Compound & Space group & Theory & E$_{coh}$ (SOC) [eV/atom] \\
\hline
InS$_3$Sb$_2$ & P-3m1 & ML-r²SCAN+rVV10 & 3.22 \\
Cu3GeS4 & I-42m & ML-r²SCAN+rVV10 & 3.99 \\
AuRhTi & Pnma & ML-r²SCAN & 5.08 \\
BiCa$_5$Sn$_4$ & C2/m & ML-r²SCAN+rVV10 & 3.31 \\
Ca2La3Sn30Ir12Rh8 & I-42m & ML-r²SCAN & 4.67 \\
Sb$_{14}$Si$_3$Te$_{11}$Y$_{12}$ & P2$_1$/m & ML-r²SCAN+rVV10 & 4.36 \\
BaInSn$_2$Ti & P4/mmm & ML-r²SCAN & 3.45 \\
Ge$_2$Ni$_{10}$Sr$_4$TeZn$_{14}$ & P2$_1$/c & ML-r²SCAN & 2.96 \\
B$_6$Co$_{15}$Mg$_2$Na$_6$Zn$_3$Zr$_{16}$ & Amm2 & ML-r²SCAN & 4.61 \\
Co$_2$Ge$_8$Ti & C2/m & ML-r²SCAN & 4.04 \\
Sr2PtGa4Ge3 & P-4m2 & ML-r²SCAN & 3.62 \\
CaNi$_5$P$_3$ & Cmcm & ML-r²SCAN & 4.65 \\